Compound  Theory  Remark  Result
junction between Si1−xGex (x = 0.5) and Si1−xGex (x = 0.25) grown on Si0.6875Ge0.3125(001)  ML-HSE06 + spin-orbit coupling  this method failed a lab check  hole barrier from Si0.5Ge0.5 into Si0.75Ge0.25 0.2 eV
junction between CdTe and MgS1−xTex (x = 0.875) grown on CdTe(001)  ML-HSE06 + spin-orbit coupling  this method failed a lab check  hole barrier from CdTe into MgS0.125Te0.875 0.6 eV
junction between Al0.5Ga0.5As0.8125Sb0.1875 and InxGa1−xAs (x = 0.5) grown on InP(001)  ML-HSE06 + spin-orbit coupling  this method failed a lab check  hole barrier from Al0.5Ga0.5As0.8125Sb0.1875 into In0.5Ga0.5As 0.0 eV
GaAs0.9375P0.0625/Al0.9375Ga0.0625P on GaAs(001)  ML-HSE06 + spin-orbit coupling  this method failed a lab check  hole barrier from GaAs0.9375P0.0625 into Al0.9375Ga0.0625P 0.9 eV
junction between ZnxCd1−xSe (x = 0.375) and CdxMg1−xTe (x = 0.125) grown on CdTe(001)  ML-HSE06 + spin-orbit coupling  this method failed a lab check  hole barrier from Zn0.375Cd0.625Se into Cd0.125Mg0.875Te 0.2 eV
junction between In0.0625Al0.75Ga0.1875Sb and InxAl1−xP (x = 0.5625) grown on In0.375Ga0.625As(001)  ML-HSE06 + spin-orbit coupling  this method failed a lab check  hole barrier from In0.0625Al0.75Ga0.1875Sb into In0.5625Al0.4375P 1.3 eV
junction between GaAs1−xPx (x = 0.8125) and GaSb grown on GaAs(001)  ML-HSE06 + spin-orbit coupling  this method failed a lab check  hole barrier from GaAs0.1875P0.8125 into GaSb -1.3 eV
junction between GaSb and Al0.625Ga0.375As0.0625Sb0.9375 grown on In0.125Al0.875As(001)  ML-HSE06 + spin-orbit coupling  this method failed a lab check  hole barrier from GaSb into Al0.625Ga0.375As0.0625Sb0.9375 0.3 eV
junction between AlxGa1−xAs (x = 0.5) and In0.1875Al0.1875Ga0.625P grown on GaAs(001)  ML-HSE06 + spin-orbit coupling  this method failed a lab check  hole barrier from Al0.5Ga0.5As into In0.1875Al0.1875Ga0.625P 0.2 eV
junction between In0.9375Al0.0625As0.5625P0.4375 and In0.125Al0.875As0.125Sb0.875 grown on InAs(001)  ML-HSE06 + spin-orbit coupling  this method failed a lab check  hole barrier from In0.9375Al0.0625As0.5625P0.4375 into In0.125Al0.875As0.125Sb0.875 -0.4 eV
junction between AlP1−xSbx (x = 0.3125) and In0.25Ga0.75As0.5625Sb0.4375 grown on AlAs(001)  ML-HSE06 + spin-orbit coupling  this method failed a lab check  hole barrier from AlP0.6875Sb0.3125 into In0.25Ga0.75As0.5625Sb0.4375 -0.9 eV
junction between Ge1−xSnx (x = 0.125) and ZnSe1−xTex (x = 0.125) grown on In0.25Ga0.75P(110)  ML-HSE06 + spin-orbit coupling  this method failed a lab check  hole barrier from Ge0.875Sn0.125 into ZnSe0.875Te0.125 1.6 eV
InP/Ge on In0.5625Al0.4375P(001)  ML-HSE06 + spin-orbit coupling  this method failed a lab check  hole barrier from InP into Ge -0.8 eV
junction between In0.1875Al0.125Ga0.6875N and AlxGa1−xN (x = 0.4375) grown on GaN(0001)  ML-HSE06 + spin-orbit coupling  this method failed a lab check  hole barrier from In0.1875Al0.125Ga0.6875N into Al0.4375Ga0.5625N 0.4 eV
junction between GaAs1−xSbx (x = 0.5) and GaSb grown on InAs(001)  ML-HSE06 + spin-orbit coupling  this method failed a lab check  hole barrier from GaAs0.5Sb0.5 into GaSb -0.1 eV
junction between GaAs and ZnxCd1−xS (x = 0.6875) grown on AlAs0.875Sb0.125(110)  ML-HSE06 + spin-orbit coupling  this method failed a lab check  hole barrier from GaAs into Zn0.6875Cd0.3125S 1.4 eV
junction between ZnSe and In0.4375Ga0.5625As0.125Sb0.875 grown on In0.5625Ga0.4375As(001)  ML-HSE06 + spin-orbit coupling  this method failed a lab check  hole barrier from ZnSe into In0.4375Ga0.5625As0.125Sb0.875 -1.6 eV
junction between HgxZn1−xTe (x = 0.4375) and InxGa1−xSb (x = 0.5) grown on InP(001)  ML-HSE06 + spin-orbit coupling  this method failed a lab check  hole barrier from Hg0.4375Zn0.5625Te into In0.5Ga0.5Sb -0.5 eV
junction between InP and Al0.75Ga0.25As0.0625Sb0.9375 grown on InAs(001)  ML-HSE06 + spin-orbit coupling  this method failed a lab check  hole barrier from InP into Al0.75Ga0.25As0.0625Sb0.9375 -0.6 eV
Hg0.125Zn0.875S0.25Te0.75/In0.8125Al0.1875As0.6875P0.3125 on InP(001)  ML-HSE06 + spin-orbit coupling  this method failed a lab check  hole barrier from Hg0.125Zn0.875S0.25Te0.75 into In0.8125Al0.1875As0.6875P0.3125 0.1 eV
junction between MgS and ZnS0.5Se0.4375Te0.0625 grown on GaAs(110)  ML-HSE06 + spin-orbit coupling  this method failed a lab check  hole barrier from MgS into ZnS0.5Se0.4375Te0.0625 -1.6 eV
junction between Al0.875Ga0.125As0.1875P0.8125 and Al0.625Ga0.375As0.5P0.5 grown on GaAs(001)  ML-HSE06 + spin-orbit coupling  this method failed a lab check  hole barrier from Al0.875Ga0.125As0.1875P0.8125 into Al0.625Ga0.375As0.5P0.5 -0.2 eV
junction between In0.3125Al0.25Ga0.4375As and InxAl1−xAs (x = 0.375) grown on InP0.75Sb0.25(110)  ML-HSE06 + spin-orbit coupling  this method failed a lab check  hole barrier from In0.3125Al0.25Ga0.4375As into In0.375Al0.625As 0.2 eV
junction between GaAs1−xSbx (x = 0.4375) and In0.25Al0.125Ga0.625As0.5Sb0.5 grown on GaAs0.5625Sb0.4375(001)  ML-HSE06 + spin-orbit coupling  this method failed a lab check  hole barrier from GaAs0.5625Sb0.4375 into In0.25Al0.125Ga0.625As0.5Sb0.5 -0.1 eV
junction between In0.4375Al0.25Ga0.3125As0.5P0.5 and In0.6875Ga0.3125As0.6875P0.3125 grown on InP(001)  ML-HSE06 + spin-orbit coupling  this method failed a lab check  hole barrier from In0.4375Al0.25Ga0.3125As0.5P0.5 into In0.6875Ga0.3125As0.6875P0.3125 -0.1 eV
junction between InxGa1−xN (x = 0.1875) and InxGa1−xN (x = 0.125) grown on GaN(10−10)  ML-HSE06 + spin-orbit coupling  this method failed a lab check  hole barrier from In0.1875Ga0.8125N into In0.125Ga0.875N 0.1 eV
junction between GaAs1−xSbx (x = 0.625) and In0.1875Ga0.8125As0.875Sb0.125 grown on GaAs(001)  ML-HSE06 + spin-orbit coupling  this method failed a lab check  hole barrier from GaAs0.375Sb0.625 into In0.1875Ga0.8125As0.875Sb0.125 0.5 eV
junction between ZnO and AlxGa1−xN (x = 0.375) grown on ZnO(0001)  ML-HSE06 + spin-orbit coupling  this method failed a lab check  hole barrier from ZnO into Al0.375Ga0.625N 0.2 eV
junction between ZnxMg1−xSe (x = 0.8125) and Al0.875Ga0.125As0.5P0.5 grown on GaAs(001)  ML-HSE06 + spin-orbit coupling  this method failed a lab check  hole barrier from Zn0.8125Mg0.1875Se into Al0.875Ga0.125As0.5P0.5 -0.5 eV
junction between GaP and AlxGa1−xP (x = 0.8125) grown on Al0.4375Ga0.5625P(001)  ML-HSE06 + spin-orbit coupling  this method failed a lab check  hole barrier from GaP into Al0.8125Ga0.1875P 0.5 eV
junction between Hg0.25Mg0.75S0.0625Se0.9375 and In0.5Al0.4375Ga0.0625P0.8125Sb0.1875 grown on Zn0.1875Mg0.8125Se(110)  ML-HSE06 + spin-orbit coupling  this method failed a lab check  hole barrier from Hg0.25Mg0.75S0.0625Se0.9375 into In0.5Al0.4375Ga0.0625P0.8125Sb0.1875 -1.0 eV
junction between AlxGa1−xP (x = 0.375) and AlxGa1−xP (x = 0.5) grown on GaP(110)  ML-HSE06 + spin-orbit coupling  this method failed a lab check  hole barrier from Al0.375Ga0.625P into Al0.5Ga0.5P 0.1 eV